Neural-network predictions for real and hypothetical materials (not first-principles results).

At the ML-r²SCAN+U level, Hg(AsF6)F (Imma) shows a modulus of rigidity of 6.8 GPa.

According to ML-r²SCAN+rVV10 with HSE06 band edges, InVO4(011) covered by Ba2NF(0001) has a barrier height for holes going from Ba2NF to InVO4 of 3.62 eV.